Machine-learning estimates, not calculations

## monoclinic HfO2, Nb_Hf-F_i pair
ML-predicted HSE06 results
remark: shallow levels aren't counted
+1/0 charge-state transition energy above the VBM: 0.9 eV

## LaAlO3 (R-3c), interstitially diffusing W carrying total charge 0, rhombohedral
ML-estimated r2SCAN results
hopping barrier for long-range diffusion: 1.61 eV

## Si (Fd-3m), interstitial Au with charge -1, diamond-cubic
estimated HSE06 results
migration barrier: 0.67 eV

## 4H-SiC, substitutional O on the C site and Zr on the C sublattice on neighbouring sites
ML-estimated HSE06 results
binding energy associated with O_C(+2) + Zr_C(+2) → O_C–Zr_C(+4): -0.64 eV

## low quartz (SiO2), complex of As in place of one Si atom and B at a Si site
ML-predicted HSE06 results
complex binding energy, As_Si(-1) + B_Si(-1) → As_Si–B_Si(-2): -0.58 eV

## θ-Al2O3, Y replacing an Al atom next to a vacancy on the Al site
ML-predicted HSE06 results
remark: shallow levels aren't counted
thermodynamic charge transition level (+1/0) from the valence band: 0.68 eV

## rutile GeO2, In substituting for Ge next to one Ta atom in place of a host Ge atom
ML-HSE06 results
complex binding energy, In_Ge(0) + Ta_Ge(+1) → In_Ge–Ta_Ge(+1): 0.25 eV

## ZrSiO4 (I41/amd), nearest-neighbor pair of a Cu_i interstitial and a Ti_Zr substitution
ML-estimated HSE06 results
remark: shallow levels aren't counted
ε(+3/+2) referenced to the valence band edge: 0.35 eV

## alpha-GaN, vacancy of Ga next to interstitial Cl
ML-predicted HSE06 results
binding energy of the pair in charge state 0: 3.55 eV

## ZnSe (F-43m), Si_Zn–V_Zn pair with charge -2, zinc-blende
ML-estimated HSE06 results
energy barrier for diffusion (excluding formation): 1.68 eV

## zinc-blende InP, one Al atom in place of a host In atom adjacent to Re occupying one In site
ML-predicted HSE06 results
Fermi-level-dependent binding energy at the valence band's top: -0.05 eV

## ZrO2 (P42/nmc), Ca on interstitial sites, q = +2, tetragonal
ML-r2SCAN results
migration barrier: 2.05 eV